ML estimates (not simulated directly).

Compound	Theory	Remark	Static dielectric constant
a-Ge39Si5Te35Se21	ML-DFT (r2SCAN)	a learned potential made the glass	21.5
a-Si38C25N11H26 (at.%, 2.168 g/cc)	ML-DFT (r2SCAN)	a learned potential made the glass	7.37
a-Si0.96B0.04O0.44N1.027	ML-DFT (r2SCAN)	a learned potential made the glass	7.13
amorphous As80B16Al4 oxide	ML-DFT (r2SCAN)	a learned potential made the glass	7.6
a-Ge38As52Te5S5	ML-DFT (r2SCAN)	a learned potential made the glass	21.2
amorphous LaHfO<sub>x</sub>N<sub>y</sub> (La:Hf = 66:34, O:N = 90:10)	ML-DFT (r2SCAN)	a learned potential made the glass	24.3
a-Si0.79Al0.21O0.795N0.734	ML-DFT (r2SCAN)	a learned potential made the glass	6.96
amorphous La63Mg17Hf12Zr8 oxide	ML-DFT (r2SCAN)	a learned potential made the glass	24.0
amorphous 42SiO2·37HfO2·12SrO·9ZrO2	ML-DFT (r2SCAN)	a learned potential made the glass	10.6
amorphous Si36Co34Hf30 oxide	ML-DFT (r2SCAN)	a learned potential made the glass	10.1
a-Si0.69Ca0.18Al0.13O1.068N0.458	ML-DFT (r2SCAN)	a learned potential made the glass	7.6
amorphous 38.7ZrO2·36.6PbO·17.2WO3·7.5La2O3	ML-DFT (r2SCAN)	a learned potential made the glass	21.2